* film of AgLaOS(001) [P4/nmm] on MoTe2(001) [P21/m]: ML-r2SCAN+rVV10 (remark: this method failed a lab check) work of separation 0.78 J/m²
* Ir on Cd2SeTe(001): ML-DFT (r2SCAN) interface energy 1.48 J/m²